Sr(SCN)2 [C2/c], O on N's site / ML-r²SCAN with HSE06 band edges (remark: further charges may be stable) / donor level (0/+1) above Ev: 2.5 eV
Ca3In2Si3O12 [Ia-3d], N on O's site / ML-DD-RSH-CAM (remark: further charges may be stable) / donor level (0/+1) above Ev: 3.3 eV
zinc blende SnTe, native tin interstitial (Snᵢ) / ML-hybrid DFT (HSE06) (remark: further charges may be stable) / donor level (0/+1) above Ev: 0.4 eV
Ca₂V₃GaBi₂O₁₄ [P2₁/c], bismuth vacancy (Vac_Bi) / ML-r²SCAN with HSE06 band edges (remark: further charges may be stable) / donor level (0/+1) above Ev: 1.2 eV
Nb₃SCl₇ [P3m1], selenium atom occupying a chlorine lattice site (SeCl) / ML-r²SCAN+rVV10 with HSE06 band edges (remark: further charges may be stable) / donor level (0/+1) above Ev: 0.2 eV
CaLaSb₂O₇ [P1], oxygen vacancy (VO) / ML-DD-RSH-CAM (remark: further charges may be stable) / donor level (0/+1) above Ev: 1.3 eV
GaAlN2 [Pmc21], Pd on Ga's site / ML-hybrid DFT (HSE06) (remark: further charges may be stable) / donor level (0/+1) above Ev: 1.2 eV
Sr₂Y₄Se₇O [P3], antimony atom occupying a selenium lattice site (SbSe) / ML-r²SCAN+rVV10 with HSE06 band edges (remark: further charges may be stable) / donor level (0/+1) above Ev: 0.9 eV